Surrogate-model predictions for materials that may not exist (not calculations).

[ML-r²SCAN+rVV10 with HSE06 band edges] BiInSe3 [R3m, #160], Sn substituting for In (SnIn) (remark: further charges may be stable): trap level E_t − E_v (0/-) = 0.81 eV
[ML-r2SCAN] La2Tl [Pnma, #62]: heat of formation = -0.43 eV per atom
[ML-HSE06] CdGaAlS4 [I-4], Ga on S's site (remark: further charges may be stable): trap level E_t − E_v (+/0) = 2.34 eV
[ML-r²SCAN with HSE06 band edges] KHF2 [I4/mcm, #140], interstitial Li (Li_i) (remark: further charges may be stable): trap level E_t − E_v (+/0) = 8.60 eV
[ML-r²SCAN+rVV10 with HSE06 band edges] Fm-3m ZrC(100) on P63mc ZnO(10-10) (remark: this method failed a lab check): electron injection barrier = 0.13 eV
[ML-r2SCAN] CaCu2TcWO7 [P2/c, #13], neutral vacancy on the Ca sublattice (VCa), Ca-rich: defect formation energy = 5.93 eV
[ML-r²SCAN with HSE06 band edges] orthorhombic perovskite GdGaO3, Gd antisite on the Ga site (GdGa), in the growth that favours it most (remark: further charges may be stable): ΔH_f (E_F = E_VBM + E_g/2) = 1.78 eV
[ML-r2SCAN] Ta3AlVW3 [F-43m, #216]: heat of formation = -0.09 eV per atom